Values estimated by a neural network for known or invented materials

ML-DD-RSH-CAM with spin-orbit coupling run on Na2LaPuS4 in P-1 finished: predicted electronic band gap = 3.01 eV
ML-r²SCAN run on CaScAsSe in R3m, (10-14) surface finished: valence band maximum below the vacuum level = 4.30 eV